Bear in mind that Mn2Si0.95Ge0.05O4 has an ML-estimated thermal conductivity λ of 3.24 W m⁻¹ K⁻¹.
The accepted ML-estimated thermal conductivity of bromine chloride is 2.54 W/(m K).
This thesis concerns C2/m HoCsW2O8, which has an ML-estimated room-temperature thermal conductivity of 2.5 W/mK.
Take the ML-estimated thermal conductivity of YOBi [F-43m] to be 13 W/(m K).
Inset: Ca0.7Sr0.3I2; ML-estimated room-temperature thermal conductivity = 0.9 W/(m K).
Similarly, the ML-estimated thermal conductivity of LiGdHf3ZrO10 is 2.46 W/(m K).
As discussed, the ML-estimated thermal conductivity of Eu3Ge2O8F is 0.0455 W/(cm K).
The ML-estimated thermal conductivity of Hg(GaTe2)2 has a value of 0.92 W/(m K).